ML-DFT-r2SCAN predicts that GaTiB (space group P21/m) has an average sound velocity of 4.69 km s⁻¹.